Estimates for ideal, clean interfaces

{"compound": "K3AuO(110) deposited on Y2O3(110)", "method": "surrogate r2SCAN+rVV10", "work of separation [J/m²]": 1.26}
{"compound": "CuAl(11-2) deposited on MoC(10-10)", "method": "surrogate r2SCAN+rVV10", "work of separation [J/m²]": 3.23}
{"compound": "Cu(111) deposited on TaB2(10-11)", "method": "surrogate r2SCAN+rVV10", "work of separation [J/m²]": 3.19}
{"compound": "Pt3Te4(0001) deposited on InAs(110)", "method": "surrogate r2SCAN+rVV10", "remark": "this method failed a lab check: work of separation", "work of separation [J/m²]": 0.36}
{"compound": "Y2BiO2(101) deposited on MgPdF6(01-12)", "method": "surrogate r2SCAN+rVV10", "remark": "this method failed a lab check: work of separation", "work of separation [J/m²]": 3.43}
{"compound": "YMg(100) deposited on PbS(100)", "method": "surrogate r2SCAN+rVV10", "remark": "this method failed a lab check: work of separation", "work of separation [J/m²]": 2.73}
{"compound": "V3B2(100) deposited on InGaN2(100) [wurtzite (11-20)]", "method": "surrogate r2SCAN+rVV10", "remark": "this method failed a lab check: work of separation", "work of separation [J/m²]": 4.17}
{"compound": "Fm-3m NbN(100) on P42/mnm Ti2N(210)", "method": "surrogate r2SCAN+rVV10", "work of separation [J/m²]": 3.39}
{"compound": "Fd-3m Bi2Ru2O7(110) on Pm-3m KZnF3(110)", "method": "surrogate r2SCAN+rVV10", "remark": "this method failed a lab check: work of separation", "work of separation [J/m²]": 1.18}
{"compound": "Fm-3m LaP(100) on Ibam SiSe2(010)", "method": "surrogate r2SCAN+rVV10", "work of separation [J/m²]": 0.42}
{"compound": "Al2SiO5(001)–NiAl(110) interface", "method": "surrogate r2SCAN+rVV10", "remark": "this method failed a lab check: a work of adhesion's change between two substrates", "work of separation [J/m²]": 1.06}
{"compound": "Pt2B(0001) deposited on Nb3Au(100)", "method": "surrogate r2SCAN+rVV10", "work of separation [J/m²]": 4.12}
{"compound": "Ti(10-10) deposited on BeS(100)", "method": "surrogate r2SCAN+rVV10", "remark": "this method failed a lab check: work of separation", "work of separation [J/m²]": 2.54}
{"compound": "Im-3m Na(111) on P213 RhSi(111)", "method": "surrogate r2SCAN+rVV10", "work of separation [J/m²]": 1.71}
{"compound": "P-3m1 Cs2PtC2(10-10) on Pnma CaSnO3(001)", "method": "surrogate r2SCAN+rVV10", "work of separation [J/m²]": 0.56}
{"compound": "V3Si(111) deposited on Ca4Bi2O(001)", "method": "surrogate r2SCAN+rVV10", "remark": "this method failed a lab check: work of separation", "work of separation [J/m²]": 1.38}